# A fitted model's guesses for materials that may not exist (not first-principles results)

- interface between Ga(010) and Zr-terminated SrZrO3(101): ML-r2SCAN+rVV10 (remark: this method failed a lab check) work of separation 1.05 J/m²
- CeOF2 (P63/mmc), (0001) surface: ML-r2SCAN+rVV10 ionization energy 8.45 eV
- interface between Mg(0001) and SrF2(110): ML-r2SCAN+rVV10 (remark: this method failed a lab check) work of separation 0.44 J/m²
- La2BeCdPb2S15 (P-1), (10-1) face, from the bulk band edges: ML-HSE ionization energy 5.59 eV
- amorphous SiO2/HfO2 with a mixed-oxide dipole layer (75% Al, 25% Mo): ML-r²SCAN (remark: a learned potential made the glass; this method failed a lab check; the HfO2 is largely crystalline) threshold shift 0.130 V
- amorphous As53Ge40Al7 oxide: ML-r²SCAN (remark: a learned potential made the glass) static dielectric constant 7.00
- Ti2TaIn (P4/mmm): ML-r²SCAN shear modulus 60 GPa
- Zn0.48In0.46W0.06O1.35 glass: ML-r²SCAN (remark: a learned potential made the glass) static dielectric constant 15.9
- Lu2Si2O7 (P4_12_12), F_O center: an ML model of the study of a defect (r2SCAN, against HSE06's band edges) (remark: further charges may be stable) defect's formation energy in mid-gap, under the growth that favours it 0.15 eV
- β-(In0.125Ga0.875)2O3/β-(Al0.625Ga0.375)2O3, (010) orientation, at the in-plane lattice constant of β-AlGaO3: an ML model of a dielectric-dependent hybrid+SOC (remark: this method failed a lab check) hole barrier from the first layer into the second 0.09 eV
- Nd2YIn3O9 (P6_3cm), calculated at 300 K: ML-r2SCAN+U isotopically pure lattice thermal conductivity 9.4 W/(m K)
- cubic LiBr(100) with a cubic TmAu(110) overlayer: ML-r2SCAN+rVV10 (remark: this method failed a lab check) work of separation 0.54 J/m²